{"formula": "C12H14Cu3N16O6", "sg": "P-1, no. 2", "xc": "ML-r²SCAN+rVV10", "hole density of states mass [m_e]": 7.9}
{"formula": "Cs3MgHg2Br9", "sg": "P-3m1", "xc": "ML-r²SCAN+rVV10", "hole density of states mass [m_e]": 3.60}
{"formula": "H1 La1 S2", "sg": "P21/m, no. 11", "xc": "ML-r2SCAN meta-GGA", "hole density of states mass [m_e]": 1.88}
{"formula": "Ag4 Al1 O6 V1", "sg": "Pm, no. 6", "xc": "ML-r²SCAN+rVV10", "hole density of states mass [m_e]": 3.69}